According to ML-r2SCAN+U, Ti₂V₂O₉ (space group P1) has a F_vib(50 K) of 75.3 meV per atom.
According to ML-r²SCAN, SbTe (space group P6₃/mmc) has a F_vib(50 K) of 14.5 meV per atom.
At the ML-r2SCAN+rVV10 level, Ni₁₆Ag₆As₇ (space group Fm3̄m) shows a F_vib(50 K) of 29.5 meV per atom.
At the ML-r²SCAN level, PrBiO3 (space group R3c) shows a F_vib(50 K) of 46.8 meV per atom.
At the ML-r²SCAN level, BaMg2FeI8 (space group P-3m1) shows a F_vib(50 K) of 15.2 meV per atom.
At the ML-r²SCAN level, BaMnSbF (space group P4/nmm) shows a F_vib(50 K) of 25.8 meV per atom.
At the ML-r²SCAN level, Mg₄Ru₃O₁₀ (space group Cmce) shows a F_vib(50 K) of 71.8 meV per atom.
At the ML-r²SCAN level, BiAg(SeO₃)₂ (space group C2/c) shows a F_vib(50 K) of 55.3 meV per atom.
According to ML-r2SCAN+U, FeVO₄ (space group P2/c) has a F_vib(50 K) of 74.0 meV per atom.
According to ML-r2SCAN+rVV10, CrAlS₃ (space group Pnma) has a F_vib(50 K) of 51.3 meV per atom.
At the ML-r2SCAN+U level, MnCoTi₂O₆ (space group P1) shows a F_vib(50 K) of 67.6 meV per atom.
At the ML-r2SCAN+rVV10 level, ZnCdGa₂SbAsS₂ (space group P2₁/c) shows a F_vib(50 K) of 31.6 meV per atom.
At the ML-r2SCAN+rVV10 level, BiLaSe3 (space group R3m) shows a F_vib(50 K) of 18.8 meV per atom.
According to ML-r²SCAN, CdB5O7F3 (space group Cmc21) has a F_vib(50 K) of 115.2 meV per atom.
According to ML-r2SCAN+rVV10, NaCdGaTe3 (space group P1) has a F_vib(50 K) of 18.9 meV per atom.
At the ML-r2SCAN+rVV10 level, Sn₃As₂S₆ (space group P3̄) shows a F_vib(50 K) of 28.9 meV per atom.
At the ML-r2SCAN+U level, SrFe₂(As₂O₇)₂ (space group P1̄) shows a F_vib(50 K) of 74.4 meV per atom.
According to ML-r²SCAN, Hf₃SnO₈ (space group P1) has a F_vib(50 K) of 67.7 meV per atom.
According to ML-r²SCAN, Ca₃La₆SO₁₅ (space group P3̄1c) has a F_vib(50 K) of 57.3 meV per atom.
At the ML-r²SCAN level, La₂Co₂Ge (space group C2/c) shows a F_vib(50 K) of 21.4 meV per atom.
At the ML-r²SCAN level, LaGeB₃S₇ (space group Cmme) shows a F_vib(50 K) of 62.3 meV per atom.
According to ML-r²SCAN, CuPo2Y2O8 (space group Pnma) has a F_vib(50 K) of 57.5 meV per atom.
According to ML-r²SCAN, BaBi₂F₈ (space group C2/m) has a F_vib(50 K) of 35.8 meV per atom.
At the ML-r²SCAN level, CuMgVO₄H (space group C2/c) shows a F_vib(50 K) of 98.6 meV per atom.
According to ML-r²SCAN, Ag₆GeO₄(SeO₄) (space group I4₁/amd) has a F_vib(50 K) of 52.2 meV per atom.
At the ML-r2SCAN+rVV10 level, Ag3SbSe3 (space group R-3) shows a F_vib(50 K) of 15.8 meV per atom.
According to ML-r2SCAN+rVV10, Ni4SeS5 (space group C2/m) has a F_vib(50 K) of 42.3 meV per atom.
According to ML-r²SCAN, MnPt (space group Pm3̄m) has a F_vib(50 K) of 27.6 meV per atom.
At the ML-r2SCAN+rVV10 level, CaYCuSe₃ (space group P2₁/m) shows a F_vib(50 K) of 25.3 meV per atom.
At the ML-r²SCAN level, ZnGaPS (space group R3m) shows a F_vib(50 K) of 42.7 meV per atom.
According to ML-r²SCAN, Si2KAgF6 (space group F222) has a F_vib(50 K) of 54.4 meV per atom.
According to ML-r2SCAN+rVV10, CdAlPS (space group R3m) has a F_vib(50 K) of 45.2 meV per atom.